Surrogate-model predictions

rhombohedral Ba2PCl(0001)/trigonal La2O3(0001) junction / ML-r²SCAN+rVV10 / work of separation 0.39 J/m²
Pnma NiSi(111) on P-6m2 TaN(10-10) / ML-r²SCAN+rVV10 / work of separation 2.28 J/m²
hexagonal Nb2GaC(0001)/rhombohedral Pt2Te3(0001) junction / ML-r²SCAN+rVV10 / work of separation 2.42 J/m²
hexagonal Nb2GaC(0001)/cubic LaSe(100) junction / ML-r²SCAN+rVV10 / work of separation 1.99 J/m²
tetragonal V5Si3(110)/kagome CoSn(0001) junction / ML-r²SCAN+rVV10 / work of separation 4.72 J/m²
cubic Co2MnSi(111)/rhombohedral NaHoS2(0001) junction / ML-r²SCAN+rVV10 (remark: this method failed a lab check: work of separation) / work of separation 1.28 J/m²
cubic AuZn(100)/L12 ThRh3(110) junction / ML-r²SCAN+rVV10 / work of separation 3.83 J/m²
orthorhombic IrGe(011)/1T-PdTe2(0001) junction / ML-r²SCAN+rVV10 / work of separation 1.23 J/m²
L12 NbIr3(100)/rhombohedral Sb(0001) junction / ML-r²SCAN+rVV10 / work of separation 2.85 J/m²
β-Mn-type Mo3Al2C(110)/cubic CoGa(110) junction / ML-r²SCAN+rVV10 / work of separation 3.48 J/m²
trigonal CaI2(0001)/trigonal La2O2S(01-11) junction / ML-r²SCAN+rVV10 / work of separation 0.23 J/m²
MAX-phase Zr2InN(0001)/hexagonal Tc(10-11) junction / ML-r²SCAN+rVV10 / work of separation 4.99 J/m²
P63/mmc Zr2InN(0001) on R-3c GaF3(10-14) / ML-r²SCAN+rVV10 (remark: this method failed a lab check: work of separation) / work of separation 3.64 J/m²
Al3Sc(111)/Sr-ended SrVO3(001) interface / ML-r²SCAN+rVV10 (remark: this method has passed no lab check, and failed one on pairs that react) / work of separation 0.91 J/m²
tetragonal MoO2(100)/fcc Pt(100) junction / ML-r²SCAN+rVV10 / work of separation 1.92 J/m²
Nb(110) on YTaO4(−111) (M′-fergusonite structure) / ML-r²SCAN+rVV10 (remark: this method failed a lab check: a work of adhesion's change between two substrates) / work of separation 1.85 J/m²